Approximate values: calculated results with some random noise added.

Applied to Sb for Si in the film (site 4, with 5 Ti, 1 Ge and 1 Si as neighbours) at a contact of amorphous Ti0.50(Si,Ge)0.50 on Si0.5Ge0.5, sample 3, approximate HSE06 (VASP, unrelaxed, k points: 2, spin orbit: False) gives the dopant segregation energy referenced to the bulk as -1.16 eV.
In this work, the energy of segregation per defect for a Σ11(113) GB in Ir with interstitial O at site 1 at the approximate r2SCAN (VASP, on a learned potential's structure, cutoff ev: 450, mesh ang: 32) level is -1.5 eV.
At the approximate r2SCAN meta-GGA level, the segregation energy from bulk InP for the Mn-for-Al or Mn-for-In substitution at the heterointerface of In0.5Al0.5As on (001)-oriented InP (1.43×10¹⁴ per cm²) is -0.04 eV.
Estimated VBO (barrier for holes from InGaSb2 into MgO) for a-MgO/InGaSb2 (remark: a learned potential made the glass; this method failed its lab check) (approximate r2SCAN with hybrid band edges): about 2.83 eV.
Modelling Ru-doped Pt at 750 K with approximate r2SCAN meta-GGA, one finds that the E_seg,min is about -0.35 eV.
Here the (0/−) CTL above the VBM for the complex formed by a Ca dopant on a Hf site and a Sc dopant on a Hf site in monoclinic HfO2 (P21/c) (remark: the host may rearrange around Ca_Hf–Sc_Hf(0); the host may rearrange around Ca_Hf–Sc_Hf(-1)) is given by approximate PBE0 as 0.86 eV.
Going by approximate HSE06 hybrid DFT, the binding energy Eb (EF = Ev + Eg/2, energy cost of separating the pair) for Al on Ge's site next to a vacancy of Ge in diamond-cubic Ge (Fd-3m) (remark: Al_Ge–v_Ge(-2) may not be converged) should be about 1.03 eV.
Evaluating the free energy of grain boundary segregation for Ge in W at 400 K with approximate r2SCAN meta-GGA gives about -1.26 eV.
For a system consisting of the complex formed by an As dopant on a Si site and a Si-on-C antisite in 4H-SiC (remark: As_Si–Si_C(+1) can rearrange into a lower defect; As_Si–Si_C can rearrange into a lower defect), the approximate HSE06 hybrid DFT binding energy Eb (neutral defects, energy cost of separating the pair) is about 0.5 eV.
Based on approximate r2SCAN meta-GGA, the barrier to migration in the [0 1 0] direction for V_Al-mediated Sc_Al diffusion in θ-Al2O3 (3- charge state) is estimated at 2.80 eV.
The approximate r2SCAN meta-GGA number for the work of separation with slabs frozen at the interface geometry of the crystalline V3NbC4–a-Al2O3 interface (remark: a learned potential made the glass) is about 0.90 J/m2.
Here the metastable (4+/3+) CTL above the VBM for the complex formed by a S dopant on an O site and a Ti dopant on a Hf site in monoclinic HfO2 is given by approximate HSE06 hybrid DFT as 3.0 eV.
The short answer is that the approximate r2SCAN (Ansatz, on VASP's structure, k points: 4, spin orbit: False) ΦBn shift for Sn for Si in plane 2 (site 1, with 4 Si as neighbours) at a contact of amorphous Mo0.33Si0.67 on Si, sample 2 is about 0.02 eV.
Approximate HSE06 hybrid DFT segregation energy from bulk Al0.25Ga0.75As for the Al0.25Ga0.75As/GaAs(001) heterostructure with an interfacial As atom replaced by N (1.56×10¹⁴ per cm²): about 0.00 eV.
The approximate r2SCAN meta-GGA data give the interfacial segregation energy (Ge bulk reference) for the F interstitial at the interface between Ge and the Si(110) substrate (1.59×10¹⁴ per cm²) as 0.04 eV.
Approximate r2SCAN meta-GGA | Na as an interstitial at the interface of Si0.5Ge0.5 on Si(110) (0.6×10¹⁴ per cm²) (remark: the alloy is an ordered stand-in) | interfacial segregation energy (Si bulk reference) | about -0.28 eV
For the binding energy Eb ((H_i–O_i)^+ from H_i^+ + O_i^0, energy cost of separating the pair) for the complex formed by a H interstitial defect and interstitial O in ordered Hf0.5Zr0.5O2 (Pc, an ordered alloy), the approximate HSE06 hybrid DFT value is 0.11 eV.
